Estimates, from a fitted model

Table. ML-estimated linear thermal expansion coefficient [10⁻⁶/K].
ErNbO4 (erbium niobate) | 8.5
Cd0.94Mg0.06 (space group P63/mmc, No. 194) | 29.6
Hf3As4 | 10.1
Al5Br4 | 24.7
Rb2Zn6S7 | 16.7
TiGeO4 | 6.9
Cd3.49Y0.01Sb1.67Zn0.33 | 20.8
Ba2Sr11Pt2O15 | 12.3
Y0.0085Mg3.49Ni0.0015Sb2 | 23.2
Pt2MgC | 10.9
DyH3 | 13.1
CrBr4 | 27.0
MnCo1.54Fe0.46O4 | 10.8
Sm3TeP3O14 | 9.1
ZnAg2GeSe4 | 6.5
Cr1.06V0.94ZrAlC2 | 9.2
BiGa2O4 | 9.3
FeBe2H6 | 19.5
In0.539Nb0.9Ta2.1Te4 | 11.9
Ba3LiTaO6 | 14.4
HfC0.846Ga0.094 | 7.1
Al2GeO5 | 7.3
TeGeO4 | 11.7
As0.8P0.2 | 14.2